Machine-learning estimates, not calculations

Q: What does estimated DFT-r2SCAN give for migration of the platinum interstitial in wurtzite beryllium oxide (net charge 0)?
A: The migration barrier is 0.99 eV.

Task: estimate the ML-predicted DFT-HSE06 result for the (Ga_N–V_B) defect complex in BN (boron nitride) [F-43m].
Answer: binding energy E_b (positive if bound) for neutral defects 6.99 eV

Task: estimate the ML-DFT-HSE06 result for the (Na_Al–S_O) defect complex in alpha-alumina.
Answer: binding energy E_b (positive if bound) for (Na_Al–S_O)^- from Na_Al^2- + S_O^+ 1.67 eV

Task: estimate the estimated DFT-r2SCAN result for migration of the sodium interstitial in GaP (gallium phosphide) (singly positive).
Answer: migration barrier 1.02 eV

Task: estimate the estimated DFT-HSE06 result for vacancy-mediated carbon diffusion on the zinc sublattice in ZnO (zinc oxide) (net charge 0).
Answer: migration barrier 2.67 eV

Q: What does ML-DFT-HSE06 give for Be on La's site next to Zr on La's site in hexagonal La2O3 [P-3m1]?
A: The binding energy E_b (positive if bound) for (Be_La–Zr_La)^2+ from Be_La^+ + Zr_La^+ is 0.46 eV.

Q: What does ML-predicted DFT-HSE06 give for the (Au_Si–N_i) defect complex in Si (silicon) (remark: shallow levels aren't counted)?
A: The charge-state transition level (+/0) referenced to the VBM is 0.13 eV.

Q: What does ML-DFT-HSE06 give for the (C_N–N_i) defect complex in GaN (gallium nitride) (remark: shallow levels aren't counted)?
A: The charge-state transition level (2+/0) referenced to the VBM is 1.38 eV.

Task: estimate the ML-DFT-HSE06 result for Ag on C's site next to interstitial Li in C [Fd-3m].
Answer: binding energy E_b (positive if bound) for (Ag_C–Li_i)^2- from Ag_C^3- + Li_i^+ 5.27 eV

Task: estimate the surrogate DFT-HSE06 result for the (Re_Hf–V_O) defect complex in ferroelectric orthorhombic hafnium oxide (remark: shallow levels aren't counted).
Answer: charge-state transition level (+/0) referenced to the VBM 3.89 eV

Task: estimate the estimated DFT-HSE06 result for the (Fe_Ti–K_i) defect complex in tetragonal strontium titanate [I4/mcm].
Answer: binding energy E_b (positive if bound) for neutral defects 2.69 eV

Q: What does surrogate DFT-r2SCAN give for migration of the yttrium interstitial in zircon-type hafnium silicate (triply positive)?
A: The migration barrier is 0.71 eV.

Task: estimate the surrogate DFT-HSE06 result for the (Pd_C–Na_i) defect complex in 4H-silicon carbide.
Answer: binding energy E_b (positive if bound) for (Pd_C–Na_i)^2+ from Pd_C^+ + Na_i^+ -0.01 eV

Q: What does estimated DFT-HSE06 give for the (Li_In–O_i) defect complex in bixbyite indium oxide?
A: The binding energy E_b (positive if bound) for (Li_In–O_i)^- from Li_In^- + O_i^0 is 1.55 eV.

Q: What does surrogate DFT-HSE06 give for the (Fe_La–H_i) defect complex in rhombohedral perovskite lanthanum aluminate?
A: The binding energy E_b (positive if bound) for (Fe_La–H_i)^2- from Fe_La^- + H_i^- is 1.18 eV.

Q: What does ML-estimated DFT-HSE06 give for the (C_Ga–Ni_i) defect complex in beta-gallium oxide?
A: The binding energy E_b (positive if bound) for (C_Ga–Ni_i)^2+ from C_Ga^+ + Ni_i^+ is 0.63 eV.